Every entry in this file is a machine-learned estimate of what the listed functional would return, not a calculated or measured result. Some random noise has been added.

For an interface holding 2.5e14 atoms/cm² of B between Co (0001) and ZrO₂ (001) (baddeleyite type) (remark: this method failed a lab check: a work of adhesion's change between two substrates), we find the ML-predicted r2SCAN+rVV10 work of separation to be 1.8 J m⁻².
The table lists the ML-predicted HSE06 association energy (neutral pair from neutral constituents, energy cost of separating the pair) for the (Sr_C–Be_C) defect complex in cubic diamond (carbon) as 4.7 eV.
For reference, the ML-predicted HSE06 binding energy (positive if they attract) (between neutral defects) for Zr_Si-Sn_Si in Si is about 1.17 eV.
Our ML-predicted HSE06 estimate of the association energy for neutral defects (positive = bound) for a pair made of a gallium-for-zinc substitution and a platinum-for-zinc substitution in wurtzite OZn (P63mc, No. 186) is 1.15 eV.
In this work, the total complex binding energy (summed formation energies of the neutral constituents minus that of the neutral cluster) for a vacancy whose nearest neighbours include two In and two P in Si-I at the ML-predicted HSE06 level is about 6.48 eV.
With the ML-predicted r2SCAN functional, the dopant segregation energy (positive if the dopant prefers the semiconductor interior to every interface site) for Mo₃Si on Si (111) with an extra Ru atom between lattice sites at the interface (remark: an idealized interface) works out to -1.2 eV.
